formula	space group	method	remark	result
BaSi(BO3)2	R-3, rhombohedral	ML-r2SCAN	-	hole effective mass in the ab plane 2.4 m₀
Pb2WO3F4	Cc	ML-r2SCAN	-	largest electromechanical coupling k_t² 11.5 %
ScMnNiGe2	I-4m2, tetragonal	ML-r2SCAN	-	atomic volume 16 Å³/atom
SiWO4	F222, orthorhombic	ML-r2SCAN+U	-	predicted smallest direct gap 1.9 eV
Pna21 LiB3O5(100) on P-3m1 HfS2(0001)	-	ML-r2SCAN+rVV10	-	shortest nearest-neighbour distance across the interface 2.7 Å
Cs3Pu3Ag3SnSe11	Cmcm, orthorhombic	ML-r2SCAN+rVV10	-	DOS effective mass m*_DOS (holes) 1.9 m₀
HfTa2C3	Immm, orthorhombic	ML-r2SCAN	-	vibrational free energy at 600 K -50 meV per atom
ordered BeSiGeHgAs3.5P0.5	C2, monoclinic	ML-r2SCAN	-	vibrational free energy at 600 K -129 meV per atom
Mn5Nb2Fe4Ni19	R-3m, rhombohedral	ML-r2SCAN	-	average phonon wavenumber 200 cm^-1
MgSc2Si2O8	P-1, triclinic	ML-r2SCAN	-	lower limit of lattice thermal conductivity 2.0 W m-1 K-1
ScZrCoTi	F-43m, cubic	ML-r2SCAN	-	Im ε_inter at ħω = 2 eV 20
Bi6Nb5Se16	Cm, monoclinic	ML-r2SCAN+rVV10	-	plasma frequency along the direction where it is lowest 0.5 eV
Al4TiS3	P4/mmm, tetragonal	ML-r2SCAN	-	elastic stiffness constant C11 164 GPa
CaFe2Si2C	Cmmm, orthorhombic	ML-r2SCAN	-	minimum reflectance of the dip 42 %
TlAcF4	I4_1/amd, tetragonal	ML-r2SCAN+SOC	-	k-linear spin-splitting coefficient of the valence band 0.000 eV Å
amorphous Mo60H40 (ρ = 2.308 g/cm³)	-	ML-r2SCAN+rVV10	a learned potential made the glass; the potential biases the coordination	mean coordination number ⟨r⟩ 8